- Pna21 BeSiN2(100) on R-3m MgCN2(01-12): ML-r2SCAN+rVV10 with HSE06 band edges valence band offset ΔE_v (positive if lower in MgCN2) 0.15 eV
- In0.375Al0.25Ga0.375As0.1875Sb0.8125/In0.1875Al0.8125As0.6875Sb0.3125 heterojunction on a (001) InP substrate: ML-HSE06+SOC (remark: this method failed a lab check) conduction band offset ΔE_c (positive if lower in In0.375Al0.25Ga0.375As0.1875Sb0.8125) 0.17 eV
- RbTlIn2Se3 (space group P2/m), (001) surface: ML-r2SCAN+rVV10 surface energy γ 0.34 J m-2
- monolayer GaSe on Sb(0001): ML-r2SCAN+rVV10 unrelaxed work of separation W_sep 0.22 J m-2
- Al(110)/single-layer HfS2 contact: ML-r2SCAN+rVV10 unrelaxed work of separation W_sep 0.73 J m-2
- ThIr4Si (space group P6/mmm): ML-DFT (PBEsol) shear modulus G 104 GPa
- Sc5Co4Pt (space group P4/mmm): ML-DFT (r2SCAN) estimated band gap E_g 0.00 eV
- InScCl6 (space group C2): ML-r2SCAN+rVV10 effective mass (holes) 2.56 m0